Values estimated by a neural network for real and hypothetical materials.

[ML-DFT (r2SCAN)] YMgPd2In4 (space group Amm2): ε_2^inter(1.5 eV) = 25.7
[ML-r2SCAN+rVV10] AuSnS2 (space group R-3m): ε_2^inter(1.5 eV) = 2.10
[ML-DFT (r2SCAN)] LaPd2SnAs (space group P4/nmm): ε_2^inter(1.5 eV) = 15.1
[ML-DFT (r2SCAN)] Mg6In23Ni9Au2 (space group P-4m2): ε_2^inter(1.5 eV) = 24.7